ML-r2SCAN meta-GGA predicts that a dilute Cr solute in Cu in Fm-3m has a heat of solution ΔH<sub>sol</sub> from the pure element of 0.6 eV.
ML-r2SCAN meta-GGA predicts that a dilute Nb impurity in fcc aluminum has a heat of solution ΔH<sub>sol</sub> from the pure element of -1.1 eV.